formula, symmetry, system, theory, migration barrier [eV]
NiBiP, P21/c, "Ni_i migration, path: the easiest", ML-r²SCAN on a learned potential's paths, 0.84
Ca2ScHfAs4, P2/m, "Hf_i migration, path: the easiest", ML-r²SCAN on a learned potential's paths, 1.07